Surrogate-model predictions

ML-r2SCAN+rVV10 gives Ce(111) on Mo2N(101) (remark: this method has passed no lab check, and failed one on pairs that react) an interfacial work of separation of 3.71 J m⁻².
ML-r2SCAN+rVV10 predicts that Ta2C(10-10) on top of CaGa4O7(100) (remark: this method failed a lab check: work of separation) has an interfacial work of separation of 3.26 J m⁻².